Task: estimate the ML-r²SCAN+rVV10 with HSE06 band edges result for rhombohedral InF₃ (10-14) on chalcopyrite CaGeN₂ (001).
Answer: valence band offset ΔEv (positive if lower in CaGeN₂) -4.20 eV

Task: estimate the ML-r²SCAN+rVV10 with HSE06 band edges result for rhombohedral KPrTe₂ (0001) on cubic GaAs (111)B (remark: 4f levels left out).
Answer: valence band offset ΔEv (positive if lower in GaAs) -0.71 eV

Q: What does ML-r²SCAN+rVV10 with HSE06 band edges give for tetragonal Si₃Ge (110) [diamond structure (100)] on chalcopyrite CuAlTe₂ (103)?
A: The valence band offset ΔEv (positive if lower in CuAlTe₂) is 0.24 eV.

Q: What does ML-r²SCAN+rVV10 with HSE06 band edges give for monoclinic HfS₃ (001) on defect chalcopyrite ZnAl₂Te₄ (001), lattice match 3?
A: The valence band offset ΔEv (positive if lower in ZnAl₂Te₄) is -1.38 eV.

Task: estimate the ML-r²SCAN+rVV10 with HSE06 band edges result for P31c Si3N4(10-10) on I-42d CuGaSe2(101), fit 2.
Answer: valence band offset ΔEv (positive if lower in CuGaSe₂) -1.45 eV

Task: estimate the ML-r²SCAN+rVV10 with HSE06 band edges result for B3 BeTe (110) on rhombohedral RbNdSe₂ (10-11) (remark: 4f levels left out).
Answer: valence band offset ΔEv (positive if lower in RbNdSe₂) 0.48 eV

Q: What does ML-r²SCAN+rVV10 with HSE06 band edges give for hexagonal Si₃N₄ (10-10) on tetragonal Ca₄Sb₂O (001)?
A: The valence band offset ΔEv (positive if lower in Ca₄Sb₂O) is -2.49 eV.

Task: estimate the ML-r²SCAN+rVV10 with HSE06 band edges result for zircon-type TaBO₄ (110) on orthorhombic Sb₂Se₃ (100).
Answer: valence band offset ΔEv (positive if lower in Sb₂Se₃) -3.54 eV

Q: What does ML-r²SCAN+rVV10 with HSE06 band edges give for cubic antiperovskite K₃OI (100) on hexagonal CdSe (10-10)?
A: The valence band offset ΔEv (positive if lower in CdSe) is 0.41 eV.

Q: What does ML-r²SCAN+rVV10 with HSE06 band edges give for cubic GaP (111)B on rhombohedral RbHoS₂ (11-20) (remark: 4f levels left out)?
A: The valence band offset ΔEv (positive if lower in RbHoS₂) is 1.31 eV.

Task: estimate the ML-r²SCAN+rVV10 with HSE06 band edges result for B1 LiF (100) on cubic InP (111)B.
Answer: valence band offset ΔEv (positive if lower in InP) -5.11 eV

Task: estimate the ML-r²SCAN+rVV10 with HSE06 band edges result for P63/mmc MgMoN2(10-10) on I-42m Cu2HgGeS4(001).
Answer: valence band offset ΔEv (positive if lower in Cu₂HgGeS₄) 1.03 eV